Surrogate-model predictions (not simulated directly).

crystal, method, remark, result
In0.3125Ga0.6875As0.75Sb0.25/AlxGa1−xAs (x = 0.6875) heterojunction on a (001) In0.8125Ga0.1875P substrate, ML-HSE06 + SOC, this method failed a lab check, E_v(In0.3125Ga0.6875As0.75Sb0.25) - E_v(Al0.6875Ga0.3125As) 0.65 eV
Cd0.9375Mg0.0625S/GaSb on InP(001), ML-HSE06 + SOC, this method failed a lab check, E_v(Cd0.9375Mg0.0625S) - E_v(GaSb) -2.18 eV
InAs/GaAs1−xSbx (x = 0.5625) heterojunction on a (001) InAs substrate, ML-HSE06 + SOC, this method failed a lab check, E_v(InAs) - E_v(GaAs0.4375Sb0.5625) -0.47 eV
In0.6875Al0.3125As0.875P0.125/InxAl1−xAs (x = 0.9375) heterojunction on a (001) GaAs substrate, ML-HSE06 + SOC, this method failed a lab check, E_v(In0.6875Al0.3125As0.875P0.125) - E_v(In0.9375Al0.0625As) -0.27 eV
InAs0.75P0.0625Sb0.1875/Zn0.75Cd0.25Se0.1875Te0.8125 on ZnTe(001), ML-HSE06 + SOC, this method failed a lab check, E_v(InAs0.75P0.0625Sb0.1875) - E_v(Zn0.75Cd0.25Se0.1875Te0.8125) 0.35 eV
InAs1−xPx (x = 0.9375)/InAs heterojunction on a (001) InP substrate, ML-HSE06 + SOC, this method failed a lab check, E_v(InAs0.0625P0.9375) - E_v(InAs) -0.54 eV
Zn0.4375Cd0.5625Se/In0.6875Ga0.3125As0.5P0.5 on InP(001), ML-HSE06 + SOC, this method failed a lab check, E_v(Zn0.4375Cd0.5625Se) - E_v(In0.6875Ga0.3125As0.5P0.5) -0.63 eV
GaSb/InxGa1−xAs (x = 0.125) heterojunction on a (001) In0.75Al0.25As substrate, ML-HSE06 + SOC, this method failed a lab check, E_v(GaSb) - E_v(In0.125Ga0.875As) 0.50 eV
Al0.6875Ga0.3125As0.6875P0.3125/Al0.0625Ga0.9375As0.625P0.375 heterojunction on a (110) GaAs substrate, ML-HSE06 + SOC, this method failed a lab check, E_v(Al0.6875Ga0.3125As0.6875P0.3125) - E_v(Al0.0625Ga0.9375As0.625P0.375) -0.34 eV
Al0.1875Ga0.8125As0.6875Sb0.3125/InxAl1−xSb (x = 0.875) heterojunction on a (001) InAs0.125Sb0.875 substrate, ML-HSE06 + SOC, this method failed a lab check, E_v(Al0.1875Ga0.8125As0.6875Sb0.3125) - E_v(In0.875Al0.125Sb) 0.16 eV
Si0.28125Ge0.71875/Si0.875Sn0.125 on InSb(110), ML-HSE06 + SOC, this method failed a lab check, E_v(Si0.28125Ge0.71875) - E_v(Si0.875Sn0.125) 0.19 eV
InAs1−xPx (x = 0.875)/ZnxCd1−xS (x = 0.4375) heterojunction on a (001) Zn0.4375Cd0.5625S substrate, ML-HSE06 + SOC, this method failed a lab check, E_v(InAs0.125P0.875) - E_v(Zn0.4375Cd0.5625S) 1.25 eV
Si1−xGex (x = 0.96875)/Si1−xGex (x = 0.6875) heterojunction on a (001) Si0.75Ge0.25 substrate, ML-HSE06 + SOC, this method failed a lab check, E_v(Si0.03125Ge0.96875) - E_v(Si0.3125Ge0.6875) 0.30 eV
In0.8125Al0.1875As0.6875P0.3125/In0.125Ga0.875As0.9375P0.0625 heterojunction on a (001) GaAs substrate, ML-HSE06 + SOC, this method failed a lab check, E_v(In0.8125Al0.1875As0.6875P0.3125) - E_v(In0.125Ga0.875As0.9375P0.0625) -0.01 eV
In0.875Ga0.125As0.875Sb0.125/Zn0.6875Mg0.3125S0.5Te0.5 on InP(001), ML-HSE06 + SOC, this method failed a lab check, E_v(In0.875Ga0.125As0.875Sb0.125) - E_v(Zn0.6875Mg0.3125S0.5Te0.5) 0.90 eV
AlAs1−xSbx (x = 0.875)/InxAl1−xAs (x = 0.8125) heterojunction on a (001) GaSb substrate, ML-HSE06 + SOC, this method failed a lab check, E_v(AlAs0.125Sb0.875) - E_v(In0.8125Al0.1875As) 0.17 eV
CdSe/HgxCd1−xSe (x = 0.125) heterojunction on a (001) In0.75Al0.25As substrate, ML-HSE06 + SOC, this method failed a lab check, E_v(CdSe) - E_v(Hg0.125Cd0.875Se) -0.09 eV
In0.5625Ga0.4375As/Al0.125Ga0.875As0.0625Sb0.9375 on In0.125Al0.875Sb(001), ML-HSE06 + SOC, this method failed a lab check, E_v(In0.5625Ga0.4375As) - E_v(Al0.125Ga0.875As0.0625Sb0.9375) -0.29 eV
ZnO/In0.125Al0.375Ga0.5N heterojunction on a (0001) GaN substrate, ML-HSE06 + SOC, this method failed a lab check, E_v(ZnO) - E_v(In0.125Al0.375Ga0.5N) 0.20 eV
GaAs/In0.1875Ga0.8125P on AlAs(001), ML-HSE06 + SOC, this method failed a lab check, E_v(GaAs) - E_v(In0.1875Ga0.8125P) 0.34 eV
Ge1−xSnx (x = 0.125)/Si1−xGex (x = 0.1875) heterojunction on a (110) GaAs substrate, ML-HSE06 + SOC, this method failed a lab check, E_v(Ge0.875Sn0.125) - E_v(Si0.8125Ge0.1875) 0.76 eV
Ge0.875Sn0.125/Si0.34375Ge0.65625 on InP(001), ML-HSE06 + SOC, this method failed a lab check, E_v(Ge0.875Sn0.125) - E_v(Si0.34375Ge0.65625) 0.18 eV
In0.5625Al0.0625Ga0.375As/GaAs1−xPx (x = 0.625) heterojunction on a (001) InP substrate, ML-HSE06 + SOC, this method failed a lab check, E_v(In0.5625Al0.0625Ga0.375As) - E_v(GaAs0.375P0.625) -0.06 eV
InxAl1−xAs (x = 0.5625)/In0.6875Al0.0625Ga0.25P heterojunction on a (001) In0.625Ga0.375P substrate, ML-HSE06 + SOC, this method failed a lab check, E_v(In0.5625Al0.4375As) - E_v(In0.6875Al0.0625Ga0.25P) 0.40 eV